{"compound": "Zr2BiN", "space_group": "P63/mmc", "method": "ML-r²SCAN", "Young's modulus of elasticity [GPa]": 163}
{"compound": "Sr2KMgO6", "space_group": "P21/c", "method": "ML-r²SCAN", "product of bulk resistivity and mean free path (ρ0λ) along the optimal axis [×10⁻¹⁶ Ω m²]": 73}
{"compound": "ordered InTe0.5Se0.5", "space_group": "P-6m2", "method": "ML-r2SCAN+rVV10 and r2SCAN", "elastic stiffness constant C44 [GPa]": 10.7}
{"compound": "Lu3Zr2Br14Cl3", "space_group": "F-43m", "method": "ML-r2SCAN + SOC", "CB spin-splitting coefficient α [eV Å]": 0.0470}